Surrogate-model predictions

{"formula": "Zr5Si3(10-10) deposited on Fe3Al(100)", "xc": "surrogate r2SCAN+rVV10", "ideal work of separation [J/m^2]": 3.9}
{"formula": "AlB2(10-11) deposited on Ta2Ni(110)", "xc": "surrogate r2SCAN+rVV10", "ideal work of separation [J/m^2]": 4.8}
{"formula": "Pd3Te2(010) deposited on Ni3Ge(100)", "xc": "surrogate r2SCAN+rVV10", "ideal work of separation [J/m^2]": 3.2}
{"formula": "LaPb3(111) deposited on BaTe2(101)", "xc": "surrogate r2SCAN+rVV10", "remark": "this method failed a lab check: work of separation", "ideal work of separation [J/m^2]": 1.1}
{"formula": "IrGe4(10-10) deposited on Cu(100)", "xc": "surrogate r2SCAN+rVV10", "ideal work of separation [J/m^2]": 2.4}
{"formula": "LiCoO2(0001) deposited on AlF3(10-14)", "xc": "surrogate r2SCAN+rVV10", "ideal work of separation [J/m^2]": 0.9}
{"formula": "MnPt(001) deposited on LuMg(100)", "xc": "surrogate r2SCAN+rVV10", "ideal work of separation [J/m^2]": 3.6}
{"formula": "cubic ZnS(110) deposited on MnPS3(001)", "xc": "surrogate r2SCAN+rVV10", "ideal work of separation [J/m^2]": 0.2}